| formula | symmetry | case | method | remark | result |
|---|---|---|---|---|---|
| Sr4La5Mg2 | P2/m | - | ML-r²SCAN | - | estimated electronic band gap 0.00 eV |
| SrBeF4 | Cmc21 | - | ML-r²SCAN | without LO-TO splitting | maximum zone-center phonon frequency (no LO-TO splitting) 854 cm-1 |
| orthorhombic In8Si2Pb3S18 | Pnnm | T/K = 300 | ML-r²SCAN | - | κ_lat without phonon-isotope scattering 0.67 W/(m·K) |
| amorphous Zr55Nb41Sr4 oxide | - | - | ML-r²SCAN+rVV10 | a learned potential made the glass | formation energy E_f -3.30 eV per atom |
| amorphous Zn0.6Si0.4O1.4–germanium interface | - | - | ML-r²SCAN with hybrid band edges | a learned potential made the glass; this method failed a lab check | conduction band discontinuity (barrier for electrons) 1.76 eV |
| black As | - | dilute Al impurity | ML-r²SCAN+rVV10 | - | impurity solution energy relative to its pure element 0.17 eV |
| amorphous HfWNi (atomic ratio Hf:W:Ni = 61:32:7) | - | - | ML-r²SCAN | a learned potential made the glass | material density 14.96 g/cm³ |
| orthorhombic PHF4 | Fmm2 | - | ML-r²SCAN and r²SCAN+rVV10 | - | static relative permittivity 3.62 |
| amorphous Si–Al–Ba–Zr–O (21.5 at.% Si, 5 at.% Al, 5 at.% Ba, 4.3 at.% Zr and 64.2 at.% O) | - | - | ML-r²SCAN+rVV10 | a learned potential made the glass | material density 3.22 g/cm³ |
| amorphous Ta54B31Al15 oxide | - | - | ML-r²SCAN with HSE06's shift | a learned potential made the glass; this method failed a lab check | estimated band gap energy by the Tauc method 4.89 eV |
| monolayer HfSe2 on CoSi2(110) | - | - | ML-r²SCAN+rVV10 with HSE06 band edges | this method failed a lab check | Schottky barrier Φ_n 0.30 eV |
| Sr4Li6AlSi | P-6m2 | (10-12) surface | ML-r²SCAN+rVV10 | - | γ_surf 0.56 J/m^2 |
| KTa0.5Nb0.5O3/AgNbO3 on KTaO3(001) | - | - | an ML model of a dielectric-dependent hybrid + SOC | this method failed a lab check | valence-band edge of KTa0.5Nb0.5O3 above that of AgNbO3 -0.78 eV |
| orthorhombic NdY5Ni(1 3 0) surface | Cmcm | - | ML-RPBE | - | DFT (RPBE) adsorption energy for H* -0.97 eV |
| ScB2 on Si(001), with segregated P | - | - | ML-r²SCAN | - | γ_int 1.20 J/m^2 |
| YbPt gate on amorphous hafnium oxide | - | - | ML-r²SCAN | a learned potential made the glass | unrelaxed W_sep 2.77 J/m^2 |
| cubic Ba2SrSbO6 | Fm-3m | - | ML-r²SCAN | - | K_0 104 GPa |
| monoclinic Na2GeW2O8 | P21/m | - | ML-r²SCAN+D4 | - | static relative permittivity 13.9 |
| orthorhombic Fe2RhPd5 | Pbam | - | ML-r²SCAN | - | plasma energy 5.13 eV |
| cubic (NH4)2GeBr6 | Fm-3m | - | ML-HSE | - | estimated electronic band gap 2.15 eV |
| tetragonal MgCd2ZnSe4 | I-4 | Li incorporated on the Cd sublattice | ML-r²SCAN+rVV10 with HSE06 band edges | further charges may be stable | acceptor ionization energy (1-/0) 0.33 eV |
| interface of PbHfxSn1−xO3 (x = 0.75) with calcium zirconate, (001) orientation, at the in-plane lattice constant of NdGaO3 | - | - | an ML model of a dielectric-dependent hybrid + SOC | this method failed a lab check | valence-band edge of PbHf0.75Sn0.25O3 above that of CaZrO3 1.09 eV |
| triclinic C12H17N3O3 | P-1 | - | ML-r²SCAN+U and HSE06 | - | static relative permittivity 3.96 |
| tetragonal Ag2MgGeS4 | I-4 | Ni incorporated on the Ge sublattice | ML-r²SCAN with HSE06 band edges | further charges may be stable | acceptor ionization energy (1-/0) 1.02 eV |